Properties predicted by machine learning for materials that may not exist (not calculations)

With ML-DFT-r2SCAN, we obtain for Ni2GePt (space group Pmn21) a bulk resistivity at room temperature of 20.4 uOhm cm.
Calculations on Hf₆CAs (space group P-31c) with ML-DFT-r2SCAN yield a bulk resistivity at room temperature of 189 uOhm cm.
With ML-DFT-r2SCAN, we obtain for YMo₂SiC (space group R-3m) a bulk resistivity at room temperature of 46.4 uOhm cm.
With ML-DFT-r2SCAN, we obtain for La₄N₃ (space group Amm2) a bulk resistivity at room temperature of 105 uOhm cm.